Estimates, from a fitted model

Columns: ML-estimated maximum zone-centre phonon frequency [cm^-1]; ML-estimated Debye temperature [K]; ML-estimated thermal conductivity [W/m·K]
GaAgH8O7: 3042 360 2.05
CsI0.5Br0.5: 77.3 130 0.82
SrSe2O5: 867 260 1.67
Mg2As0.76P1.24O7: 1214 620 3.96
CaBr2O4: 773 250 1.75
BN0.8P0.2 (P63/mmc): 1419 770 114
CuNaSi2: 500 370 4.09
Ca2GeS4: 422 310 2.40